Neural-network predictions for possibly hypothetical materials (not calculations).

Bi18 Co4 In4 Se17 Te6 (space group Amm2, orthorhombic) by ML-r2SCAN -> Im ε_inter at ħω = 2 eV 21.1
Sr3PH3 (space group Pmn21), at 300 K by ML-r2SCAN -> thermal-conductivity-weighted median phonon group velocity 2.24 km s⁻¹
F12 Mn3 Na1 Tl2 (space group P2₁/c, monoclinic) by ML-r²SCAN+U shifted to the HSE06 gap -> estimated onset–gap separation (E_onset − E_gap) 0.088 eV
Co7 Ge6 Zr4 (space group Im3̄m, cubic) by ML-r2SCAN -> μ_0M_s 0.033 T
Ba12Sn4TeSeO2 (space group C2/m) by ML-HSE06 -> estimated energy gap including spin-orbit interaction 0.16 eV
Be1 N1 Na1 (space group P2₁/c, monoclinic) by ML-r2SCAN -> birefringence 0.181
TiSi₂ (001) [Cmcm]/tetragonal ZrO₂ (001) Schottky contact by ML-r²SCAN+rVV10 with HSE06 band edges (remark: this method failed a lab check) -> p-type Schottky barrier height 4.73 eV
Co7 Hf4 Tm6 (space group Im3̄m, cubic) by ML-r2SCAN -> reflectivity at 633 nm 56.0 %
Na3Fe2Se4 (space group Pnma), interstitial H, in the growth that favours it most by ML-r²SCAN+rVV10 with HSE06 band edges (remark: further charges may be stable) -> formation energy in the -1 charge state with the Fermi level at the valence band maximum 3.05 eV
ordered ZrBr₁.₆Cl₂.₄ (space group P2/c, monoclinic), for T = 300 K by ML-r²SCAN+rVV10 -> heat-capacity-weighted mean anharmonic linewidth relative to frequency (%) 4.00
Rh1 Y1 Zn3 (space group P2₁/m, monoclinic) by ML-r2SCAN -> unscreened free-carrier plasma energy ħω_p 3.95 eV
Bi1 Ca1 F6 (space group P3̄1c, trigonal) by ML-r2SCAN -> estimated rate of change of the minimum vertical gap with the natural logarithm of volume -0.14 eV
C1 La1 N1 Rh1 (space group P4/nmm, tetragonal) by ML-r2SCAN -> DOS at EF 0.311 per eV per atom
Ba2 O1 P7 (space group P2₁/m, monoclinic) by ML-r²SCAN+rVV10 shifted to the HSE06 gap -> long-wavelength refractive-index anisotropy 0.143
Al4 Ca1 Co2 Y1 (space group P2₁/m, monoclinic) by ML-r2SCAN -> atomization energy per atom 4.18 eV atom⁻¹
Ag5 In3 (space group C2/c, monoclinic) by ML-r2SCAN -> ratio of absorption cross-section to particle volume for a small sphere suspended in water at wavelengths of 400 to 700 nm 11.6 μm²/μm³